| Compound | Symmetry | Case | Functional | Four phonon percent of heat carrying phonons scattering |
|---|---|---|---|---|
| Li6ScFe3As6O24 | P2 | at 300 K | ML-r2SCAN+U | 10.4 |
| BaGe2O5 (barium digermanate) | Cmce | at 300 K | ML-r²SCAN | 6.5 |